Machine-learning estimates, not calculations

P63/mmc Re(10-10) on P-3m1 BaMg2P2(10-11)
functional: ML-predicted r2SCAN+rVV10
remark: this method failed a lab check: work of separation
work of separation: 1.95 J/m²

YbIn (110) (Pm$\bar{3}$m)/ScNi$_2$ (111) (Fd$\bar{3}$m) interface
functional: ML-predicted r2SCAN+rVV10
work of separation: 2.85 J/m²

BeSiN$_2$ (010) (Pna2$_1$)/GaN (10$\bar{1}$0) (P6$_3$mc) interface
functional: ML-predicted r2SCAN+rVV10
work of separation: 2.24 J/m²

MnSb (10$\bar{1}$1) (P6$_3$/mmc)/KH (100) (Fm$\bar{3}$m) interface
functional: ML-predicted r2SCAN+rVV10
remark: this method failed a lab check: work of separation
work of separation: 0.67 J/m²

CsBr (110) (Pm$\bar{3}$m)/KNdTe$_2$ (10$\bar{1}$1) (R$\bar{3}$m) interface
functional: ML-predicted r2SCAN+rVV10
work of separation: 0.3 J/m²

GdTaO$_4$ (001) (P2/c)/GaAs (110) (F$\bar{4}$3m) interface
functional: ML-predicted r2SCAN+rVV10
work of separation: 0.66 J/m²

Nb (110) (Im$\bar{3}$m)/RuP$_2$ (101) (Pnnm) interface
functional: ML-predicted r2SCAN+rVV10
remark: this method failed a lab check: work of separation
work of separation: 4.4 J/m²

RuAl(110) on Li2O(110) (antifluorite structure)
functional: ML-predicted r2SCAN+rVV10
remark: this method failed a lab check: a work of adhesion's change between two substrates
work of separation: 1.41 J/m²

BeTe (100) (F$\bar{4}$3m)/InP (100) (F$\bar{4}$3m) interface
functional: ML-predicted r2SCAN+rVV10
work of separation: 1.83 J/m²

YCu$_5$ (10$\bar{1}$0) (P6/mmm)/Mo (110) (Im$\bar{3}$m) interface
functional: ML-predicted r2SCAN+rVV10
work of separation: 3.39 J/m²

Fm-3m Au(110) on Fddd TiSi2(001)
functional: ML-predicted r2SCAN+rVV10
work of separation: 2.95 J/m²

Pd$_4$Se (001) (P$\bar{4}$2$_1$c)/YAg (100) (Pm$\bar{3}$m) interface
functional: ML-predicted r2SCAN+rVV10
work of separation: 4.89 J/m²

Fm-3m Al(111) on R-3c GaF3(0001)
functional: ML-predicted r2SCAN+rVV10
remark: this method failed a lab check: work of separation
work of separation: 1.96 J/m²

CdCl$_2$ (0001) (R$\bar{3}$m)/Pr$_2$O$_2$S (0001) (P$\bar{3}$m1) interface
functional: ML-predicted r2SCAN+rVV10
work of separation: 0.5 J/m²

Na (100) (Im$\bar{3}$m)/Ba$_2$PCl (10$\bar{1}$4) (R$\bar{3}$m) interface
functional: ML-predicted r2SCAN+rVV10
remark: this method failed a lab check: work of separation
work of separation: 0.36 J/m²

Im-3m W(100) on Pm-3m Cu3Au(111)
functional: ML-predicted r2SCAN+rVV10
work of separation: 3.95 J/m²

ZnS (0001)A (P6$_3$mc) [4H polytype]/NaErS$_2$ (0001) (R$\bar{3}$m) interface
functional: ML-predicted r2SCAN+rVV10
work of separation: 0.45 J/m²

Fd-3m MgAl2O4(111) on Cmcm InVO4(010)
functional: ML-predicted r2SCAN+rVV10
work of separation: 1.36 J/m²

Fm-3m Co2MnSi(110) on Pm-3m NbRh3(110)
functional: ML-predicted r2SCAN+rVV10
work of separation: 4.38 J/m²

ZnSe$_2$ (100) (Pa$\bar{3}$)/SrTiO$_3$ (100) (Pm$\bar{3}$m) interface
functional: ML-predicted r2SCAN+rVV10
work of separation: 0.48 J/m²

R-3m Bi2Te2S(0001) on Fddd RuGa2(001)
functional: ML-predicted r2SCAN+rVV10
work of separation: 0.84 J/m²

P4/mmm FePt(101) on P63/mcm Sc5Si3(10-10)
functional: ML-predicted r2SCAN+rVV10
work of separation: 3.92 J/m²

SrTiN$_2$ (001) (P4/nmm)/WS$_2$ (0001) (P6$_3$/mmc) interface
functional: ML-predicted r2SCAN+rVV10
work of separation: 0.7 J/m²

VIr$_3$ (110) (Pm$\bar{3}$m)/RuO$_2$ (100) (P4$_2$/mnm) interface
functional: ML-predicted r2SCAN+rVV10
work of separation: 3.46 J/m²

Mg(0001) on KCl(001) (rock salt structure)
functional: ML-predicted r2SCAN+rVV10
remark: this method failed a lab check: a work of adhesion's change between two substrates
work of separation: 0.2 J/m²

MgS (100) (Fm$\bar{3}$m)/ZrO$_2$ (110) (P2$_1$/c) interface
functional: ML-predicted r2SCAN+rVV10
work of separation: 1.38 J/m²

HoTl (100) (Pm$\bar{3}$m)/Er$_2$O$_2$Se (01$\bar{1}$1) (P$\bar{3}$m1) interface
functional: ML-predicted r2SCAN+rVV10
remark: this method failed a lab check: work of separation
work of separation: 2 J/m²

Mo$_3$Al$_2$C (110) (P4$_1$32)/Nb$_2$B$_3$ (010) (Cmcm) interface
functional: ML-predicted r2SCAN+rVV10
work of separation: 4.58 J/m²

NbRh$_3$ (111) (Pm$\bar{3}$m)/Sm (0001) (P6$_3$/mmc) interface
functional: ML-predicted r2SCAN+rVV10
work of separation: 3.7 J/m²

YRh$_2$ (111) (Fd$\bar{3}$m)/Ba$_2$PCl (01$\bar{1}$2) (R$\bar{3}$m) interface
functional: ML-predicted r2SCAN+rVV10
remark: this method failed a lab check: work of separation
work of separation: 1.84 J/m²

CuS (0001) (P6$_3$/mmc)/Nb$_5$N$_6$ (0001) (P6$_3$/mcm) interface
functional: ML-predicted r2SCAN+rVV10
work of separation: 2.67 J/m²

P213 RhSi(111) on P63/mmc Ti3Al(0001)
functional: ML-predicted r2SCAN+rVV10
work of separation: 4.45 J/m²